The numbers that follow are not calculations or measurements: all are machine-learned estimates of what the specified method would give. Some random noise has been added.

The defect-defect binding energy that ML-HSE06 assigns to the 1NN complex of Ag at a site normally held by Si with Cl at an interstitial site in silicon (remark: all defects neutral) is about 1.6 eV.
The table lists the ML-HSE06 binding energy (energy released when two neutral defects form a neutral pair) for a single Ti adatom in the first coordination shell of an extra Co atom on the monolayer in monolayer MoSe2 as about 2.1 eV.
With ML-r2SCAN, the interface segregation energy (referenced to the dopant inside the semiconductor, negative if the best interface site attracts it) for the Ni interstitial at the interface between VSn2 and Ge(111) (remark: an idealized interface) is -1.6 eV.
For reference, the ML-r2SCAN minimum segregation energy (interface minus semiconductor interior, at the most favourable site) for a single Cu interstitial at the buried interface of In-covered Si(111) (remark: an idealized interface) is -1.3 eV.
Estimated relaxed work of adhesion for the Co(0001)-on-tetragonal zirconia-type HfO2(001) interface carrying an amount of N equivalent to 1/2 ML (remark: not checked against measurements) (ML-r2SCAN): 0.5 J/m2.
Estimated relaxed work of separation for the Ni(111)/Hf-ended orthorhombic perovskite-type SrHfO3(101) interface after the addition of B at 0.61 monolayer coverage (remark: this method failed a lab check: a work of adhesion's change between two substrates) (ML-r2SCAN+rVV10): 1.7 J/m².
The short answer is that the ML-r2SCAN interfacial segregation energy for the Ge-on-Si substitution located at the Si(001)/Y2Au boundary (remark: an idealized interface) is -0.2 eV.
In the ML-HSE06 description of a complex of one vacancy and two Ga and two Bi on adjoining lattice sites in Ge, the total binding energy (energy released on assembling the neutral cluster from isolated neutral defects) is 4.5 eV.
Method: ML-r2SCAN; property: solute segregation energy (energy with the dopant at its preferred interface site less that with it in the semiconductor); structure: the Sn_Si substitutional defect at the plane of contact between amorphous Ti0.8B0.2O1.63N0.18 and SiGe(001) (remark: an idealized interface; a learned potential made the glass); value: about 0.30 eV.
When B occupying one Ge site adjacent to the N_Ge substitutional defect in germanium (remark: all defects neutral) is treated with ML-HSE06, the defect-defect binding energy is about 0.32 eV.
In the ML-HSE06 description of the nearest-neighbour configuration of the vanadium-on-Si substitution and one Fe atom in an interstitial position in SiGe, ordered as zinc blende (the real alloy is random), the neutral complex binding energy is about 1.52 eV.
The value we adopt for the ML-HSE06 pair binding energy (neutral charge states, negative if unbound) of the W_Hf substitutional defect and a single Ag interstitial on neighbouring sites in polar orthorhombic HfO2 is 3.8 eV.
